Estimated by a model fitted to DFT

Within ML-predicted HSE06, Ag on Y's site next to In on Y's site in bixbyite Y2O3 is found to have a Fermi-level-dependent binding energy at mid-gap of 0.15 eV.

Within estimated HSE06, a Be_Sc substitution next to a Ca_Sc substitution in bixbyite Sc2O3 is found to have a pair binding energy (Be_Sc(-1) + Ca_Sc(-1) → Be_Sc–Ca_Sc(-2)) of 0.03 eV.

Within surrogate HSE06, Sc on the Al site next to a Si_N substitution in wurtzite AlN is found to have a binding energy (attraction positive) for Sc_Al(0) + Si_N(+1) → Sc_Al–Si_N(+1) of 0.22 eV.

Within ML-predicted HSE06, an extra N atom between lattice sites adjacent to the Al_Hf substitutional defect in baddeleyite-type HfO2 is found to have a binding energy of the complex formed via Al_Hf(-1) + N_i(+2) → Al_Hf–N_i(+1) of 1.98 eV.

S on O's site next to Se on O's site in monoclinic ZrO2 in P21/c was studied in ML-estimated HSE06, where its binding energy associated with S_O(+2) + Se_O(0) → S_O–Se_O(+2) equals 1.04 eV.

Within surrogate HSE06, a single Sc atom replacing Sn next to one Ca atom in place of a host Sn atom in rutile SnO2 is found to have a binding energy when E_F lies at the valence band's top of 1.11 eV.

Within surrogate HSE06, interstitial Be directly beside the Co_i defect in hexagonal La2O3 is found to have a pair binding energy (Be_i(0) + Co_i(0) → Be_i–Co_i(0)) of 0.31 eV.

A nearest-neighbor pair of In on the B site and substitutional Ca on the B sublattice in zinc-blende BAs was studied in estimated HSE06, where its neutral binding energy equals 0.19 eV.

Hf on In's site next to Y on In's site in InGaZnO4 in P2/m (an ordered alloy) was studied in surrogate HSE06, where its binding energy for Hf_In(+1) + Y_In(0) → Hf_In–Y_In(+1) equals 0.15 eV.

A nearest-neighbor pair of manganese on the cadmium site and a calcium atom occupying a cadmium site in zinc-blende CdTe in F-43m was studied in estimated HSE06, where its binding energy (positive if they attract) (between neutral defects) equals 0.11 eV.

The Ti_Zn-C_i complex in zincite (ZnO) was studied in surrogate HSE06, where its binding energy (positive if they attract) (Ti_Zn(+2) + C_i(+1) → Ti_Zn–C_i(+3)) equals -1 eV.

Within ML-HSE06, the Bi_C-C_i complex in C in Fd-3m is found to have a charge-conserving binding energy for Bi_C(+1) + C_i(0) → Bi_C–C_i(+1) of 2.05 eV.

N replacing an O atom next to substitutional P on the O sublattice in α-Al2O3 in R-3c was studied in ML-HSE06, where its binding energy of the pair in charge state 0 equals 1.66 eV.

Mg on B's site next to Ti on B's site in bulk hexagonal BN was studied in estimated HSE06, where its binding energy for Mg_B(-1) + Ti_B(0) → Mg_B–Ti_B(-1) equals 0.66 eV.

Y occupying one Si site as a nearest neighbour of the P-on-Si substitution in β-Si3N4 was studied in ML-estimated HSE06, where its binding energy when E_F lies at the valence band's top equals 0.43 eV.

A Be atom at an interstitial site paired with a F_i interstitial in alpha-quartz SiO2 in P3221 was studied in ML-HSE06, where its binding energy of the complex formed via Be_i(0) + F_i(-1) → Be_i–F_i(-1) equals 0.5 eV.